# Neural-network predictions for real and hypothetical materials (not calculations)

When a neutral missing Ni atom in Au6 Ca3 Ge4 Ni1 (space group Imm2, No. 44) (Ni-rich growth conditions) is calculated with ML-r²SCAN, the E_f is 0.51 eV.
When Ba4 Co2 O7 (space group P21/c, No. 14) (evaluated at temperature T = 300 K) is calculated with ML-r²SCAN, the isotopically pure lattice thermal conductivity is 1.82 W/m-K.
When Ni4 Pt3 Sc2 Zn10 (space group P4/mmm, No. 123) is calculated with ML-r²SCAN, the heat of formation is -0.46 eV atom⁻¹.
We ran ML-r2SCAN on a learned potential's paths on Zn_i migration in inverse spinel Zn2SnO4 (space group P4322, No. 95) (ion charge: 2, path: the easiest) and found that its activation energy for migration is 0.33 eV.
We ran ML-r2SCAN+rVV10 with HSE06 band edges on Na(110) on LaGaO3(100) (orthorhombic perovskite structure) and found that its Ec − EF at the interface is 1.27 eV.
We ran ML-HSE06 on interstitial H in O2 Ti1 (space group P21/c, No. 14) (remark: further charges may be stable) and found that its trap level Et − Ev (+1/0) is 3.34 eV.
We ran ML-r2SCAN+rVV10 with HSE06 band edges on a 1T-TaSe2 contact to ML ZrSe2 (remark: this method failed a lab check) and found that its Ec − EF at the interface is 0.26 eV.
When a Sn atom occupying an In lattice site in Cu1 Hg2 In1 S4 (space group Pmn21, No. 31) is calculated with ML-r2SCAN with HSE06 band edges (remark: further charges may be stable), the trap level Et − Ev (+1/0) is 0.72 eV.